Estimated by a model fitted to DFT

We ran estimated r2SCAN+rVV10 on MoP(101̄0)/Ti₅Se₄(110) and found that its work of separation is 1.51 J/m2. We ran estimated r2SCAN+rVV10 on MnAs(101̄1)/ZrTe(112̄0) and found that its work of separation is 1.93 J/m2. We ran estimated r2SCAN+rVV10 on R-3m Sr2NI(0001) on Fm-3m Cs2PtCl6(111) and found that its work of separation is 0.13 J/m2. We ran estimated r2SCAN+rVV10 on LaAsTe(101)/LaSeF(101̄0) and found that its work of separation is 0.58 J/m2. We ran estimated r2SCAN+rVV10 on BaS(100)/KZnF₃(100) and found that its work of separation is 0.76 J/m2. We ran estimated r2SCAN+rVV10 on Ir₃Si(001)/Nb₅B₆(010) and found that its work of separation is 5.69 J/m2. We ran estimated r2SCAN+rVV10 on VC(001) covered by Y(0001) (remark: this method has passed no lab check, and failed one on pairs that react) and found that its work of separation is 2.86 J/m2. When NiSi(111)/ZrSi(001) is calculated with estimated r2SCAN+rVV10, the work of separation is 3.53 J/m2. When HfTe₂(0001)/Ca₄Sb₂O(001) is calculated with estimated r2SCAN+rVV10 (remark: this method failed a lab check: work of separation), the work of separation is 0.43 J/m2. We ran estimated r2SCAN+rVV10 on Bi₂Se₃(0001)/RbHoO₂(0001) and found that its work of separation is 0.34 J/m2. We ran estimated r2SCAN+rVV10 on I4/mmm HfH2(101) on P42/mnm FeF2(101) (remark: this method failed a lab check: work of separation) and found that its work of separation is 1.74 J/m2. When HfSiO₄(110)/ScPO₄(110) is calculated with estimated r2SCAN+rVV10, the work of separation is 1.3 J/m2. When Fm-3m MgO(100) on Cmcm InVO4(011) is calculated with estimated r2SCAN+rVV10, the work of separation is 0.63 J/m2. We ran estimated r2SCAN+rVV10 on YbSi₂(112̄0)/Tc(101̄0) and found that its work of separation is 3.57 J/m2. When In(101)/SrMg₂N₂(0001) is calculated with estimated r2SCAN+rVV10 (remark: this method failed a lab check: work of separation), the work of separation is 0.88 J/m2. We ran estimated r2SCAN+rVV10 on diamond-structured C(110) covered by Ca(111) (remark: this method failed its lab check) and found that its work of separation is 3.07 J/m2. When Ta₂Ni(211)/MoN(112̄0) is calculated with estimated r2SCAN+rVV10, the work of separation is 4.83 J/m2. We ran estimated r2SCAN+rVV10 on TiSi₂(010) (Cmcm)/SrHg(100) and found that its work of separation is 1.9 J/m2. We ran estimated r2SCAN+rVV10 on Pa(110)/CoPt(100) and found that its work of separation is 6.07 J/m2. We ran estimated r2SCAN+rVV10 on NiSb(101̄1)/tetragonal YSi₂(001) and found that its work of separation is 2.84 J/m2. When InBr(010)/TlBiTe₂(101̄4) is calculated with estimated r2SCAN+rVV10, the work of separation is 0.39 J/m2. When SrCN₂(112̄0)/SrBi₂Ta₂O₉(110) is calculated with estimated r2SCAN+rVV10, the work of separation is 1.12 J/m2. We ran estimated r2SCAN+rVV10 on BeAl₂O₄(101) covered by Y(0001) (remark: this method failed a lab check: a work of adhesion's change between two substrates) and found that its work of separation is 2.16 J/m2. When P2/c InNbO4(110) on Pm-3m K3OI(100) is calculated with estimated r2SCAN+rVV10, the work of separation is 1.61 J/m2. We ran estimated r2SCAN+rVV10 on Au(100)/TcP₃(100) (remark: this method failed a lab check: work of separation) and found that its work of separation is 2.04 J/m2. We ran estimated r2SCAN+rVV10 on V₂C(110) covered by CuPd(110) (remark: this method has passed no lab check, and failed one on pairs that react) and found that its work of separation is 3.93 J/m2. When P-3m1 Sc2C(0001) on R-3c Ga2O3(0001) is calculated with estimated r2SCAN+rVV10 (remark: this method failed a lab check: work of separation), the work of separation is 2.8 J/m2. We ran estimated r2SCAN+rVV10 on VN(100)/ZrB₁₂(110) and found that its work of separation is 2.38 J/m2. When graphite-structured C(0001) covered by Sr(001) is calculated with estimated r2SCAN+rVV10 (remark: this method failed its lab check), the work of separation is 0.68 J/m2. We ran estimated r2SCAN+rVV10 on P63/mmc Tl(10-10) on Fm-3m Pt(100) and found that its work of separation is 2.99 J/m2. When I41md NbP(103) on P63/mmc Nd(0001) is calculated with estimated r2SCAN+rVV10, the work of separation is 2.83 J/m2. We ran estimated r2SCAN+rVV10 on TiSi₂(010) (Fddd)/TbAs(100) and found that its work of separation is 1.36 J/m2.